Rough figures, taken from calculations and perturbed at random

| crystal | case | functional | pair binding energy at total charge +2 [eV] |
|---|---|---|---|
| monoclinic HfO2 | substitutional Y on the Hf site immediately neighbouring one Cu atom in an interstitial position | approximate HSE06 | 0.95 |